Crystal; Space group; System; Functional; Remark; Result
Pr3Ni4Sn2Ir2; Immm, no. 71; -; ML-r²SCAN; probably metallic, and in good metals electrons carry most of the heat; κph,min 0.628 W m⁻¹ K⁻¹
KTlBeBr4; P21/m; at 300 K; ML-r2SCAN+rVV10; -; heat-capacity-weighted phonon–phonon linewidth in per cent of frequency 7.90